cubic TiPtGe(100) covered by CsCl-type PrCd(100) by ML-r2SCAN+rVV10 (remark: this method failed a lab check) → separation work 2.74 J/m2
monoclinic SnIn2SbTe4 (space group P2/m) by ML-r2SCAN+rVV10 (remark: without LO-TO splitting) → highest Γ-point phonon frequency 126 cm⁻¹
amorphous Co72Bi28 oxide by ML-r2SCAN+rVV10 (remark: a learned potential made the glass) → E-modulus 71 GPa
LiSrYS3 (space group I4/mmm) by ML-r²SCAN → E_form -2.20 eV per atom